Q: What does ML-r²SCAN+rVV10 give for MgHf$_2$S$_3$ (magnesium hafnium sulfide) (Immm, no. 71)?
A: The atomic volume is 17.5 Å³/atom.